Neural-network predictions for materials that may not exist (not simulated directly)

At the ML-r2SCAN meta-GGA level, a-(SnO2)0.83(ZrO2)0.11(SrO)0.06 (remark: a learned potential made the glass) shows a total dielectric constant (electronic + ionic) of 15.1. According to ML-r²SCAN+rVV10, H2SO3 [P-6m2] has a G of 8.9 GPa. According to ML-r²SCAN+rVV10, the Ni (111)–monolayer WSSe (S side down) interface has a Wad (unrelaxed) of 1.26 J m-2. At the ML-r²SCAN+rVV10 with HSE06 band edges level, Pmc21 AlInN2(010) [wurtzite (10-10)] on P63/mmc Na3P(10-10) shows a valence band lineup (AlInN2 measured from Na3P) of -0.96 eV. According to ML-r²SCAN+rVV10, a-Co53C18H29 (at.%, density 1.297 g/cm³) (remark: a learned potential made the glass) has a formation energy E_f of 0.37 eV atom⁻¹. According to ML-r2SCAN meta-GGA, Ta3Rh on amorphous Al2O3 (remark: a learned potential made the glass; this method failed a lab check) has a Φm,eff of 3.95 eV. According to ML-r²SCAN+rVV10, a-Hf0.77Ti0.14Si0.09O0.979N0.68 (remark: a learned potential made the glass) has a formation energy E_f of -2.77 eV atom⁻¹. According to ML-r²SCAN+rVV10, a-Ge36Te38Se26 (at.%) (remark: a learned potential made the glass) has an elastic modulus of 21.2 GPa. According to ML-r2SCAN meta-GGA, the (112) surface of Ti12Al6CoPd3C9 [I4/mmm] has a surface energy σ of 2.18 J m-2. At the ML-HSEsol level, Fe26AgSe26I [No. 216] shows an enthalpy of formation of -0.41 eV atom⁻¹. At the ML-HSE06 with spin–orbit coupling level, the interface of AlxGa1−xAs (x = 0.875) with In0.125Al0.875As0.375P0.625, coherently strained to (001)-oriented InP (remark: this method failed a lab check) shows a valence band lineup (Al0.875Ga0.125As measured from In0.125Al0.875As0.375P0.625) of 0.16 eV. According to ML-HSE06 hybrid DFT, TiNbO3N [Pca21] has an ε_inf of 6.94.